The (311) facet of molybdenum dinitride (Fd3̄m) (from the bulk band edges) was studied in ML-r2SCAN, where its ionisation energy equals 5.60 eV. The (0001) facet of BeAgPO₄ (P6₃/mmc) (from the bulk band edges) was studied in ML-HSE06, where its ionisation energy equals 6.75 eV. The (101̄) facet of Rb₂HgI₄ (P2₁/m) (from the bulk band edges) was studied in ML-HSE06, where its ionisation energy equals 5.81 eV. Within ML-HSE06, the (11-2) surface of PaVO5 (P21/c) (from the bulk band edges) is found to have an ionisation energy of 8.82 eV. The (0001) surface of BaCa2As2 (P-3m1) (from the bulk band edges) was studied in ML-r2SCAN+rVV10, where its ionisation energy equals 3.17 eV. Within ML-r2SCAN+rVV10, the (010) surface of TlPS4 (P21/c) (from the bulk band edges) is found to have an ionisation energy of 6.02 eV. Within ML-HSE06, the (101̄0) facet of Na₆CoS₄ (P6₃mc) (from the bulk band edges) is found to have an ionisation energy of 3.88 eV. The (001) facet of Sr₃B₂O₆ (P2₁) (from the bulk band edges) was studied in ML-HSE06, where its ionisation energy equals 5.63 eV. Within ML-HSE06, the (0001) facet of LiBeAs (P6₃/mmc) (from the bulk band edges) is found to have an ionisation energy of 2.91 eV. Within ML-HSE06, the (100) facet of Na(H₃PO₄)(HSeO₄) (P1) (from the bulk band edges) is found to have an ionisation energy of 8.95 eV. Within ML-HSE06, the (102̄) facet of KAgHfS₃ (P2₁/m) (from the bulk band edges) is found to have an ionisation energy of 3.71 eV. Within ML-HSE06, the (112̄6) facet of MnZnTe₂ (R3m) (from the bulk band edges) is found to have an ionisation energy of 6.10 eV. The (012) surface of Ca2Te3O8 (P-1) (from the bulk band edges) was studied in ML-HSE06, where its ionisation energy equals 6.80 eV. Within ML-HSE06, the (011) facet of KSrPS₄ (Pnma) (from the bulk band edges) is found to have an ionisation energy of 5.41 eV. The (100) facet of ZnSi₂B₁₂ (P1) (from the bulk band edges) was studied in ML-HSE06, where its ionisation energy equals 5.52 eV. Within ML-r2SCAN+rVV10, the (201) facet of Cr₃FeSeS₅ (Cmc2₁) (from the bulk band edges) is found to have an ionisation energy of 5.76 eV. Within ML-HSE06, the (100) surface of ZnSn2SiO5 (P212121) (from the bulk band edges) is found to have an ionisation energy of 5.88 eV. The (010) facet of lanthanum gallate (Pnma) (from the bulk band edges) was studied in ML-r2SCAN, where its ionisation energy equals 5.90 eV. Within ML-r2SCAN, the (100) facet of BeGeN₂ (Pna2₁) (from the bulk band edges) is found to have an ionisation energy of 6.37 eV. The (111) facet of Ti₃WN₆ (Ia3̄) (from the bulk band edges) was studied in ML-HSE06, where its ionisation energy equals 6.11 eV. Within ML-r2SCAN, the (101̄1) facet of CsIrTe₂ (R3̄m) (from the bulk band edges) is found to have an ionisation energy of 3.43 eV. The (0001) facet of MgAlPS (R3m) (from the bulk band edges) was studied in ML-r2SCAN, where its ionisation energy equals 5.41 eV. The (011) surface of NaBrO2 (P21/c) (from the bulk band edges) was studied in ML-r2SCAN+U, where its ionisation energy equals 6.01 eV. Within ML-r2SCAN+rVV10, the (110) facet of aluminum monoselenide (Pnnm) (from the bulk band edges) is found to have an ionisation energy of 5.72 eV.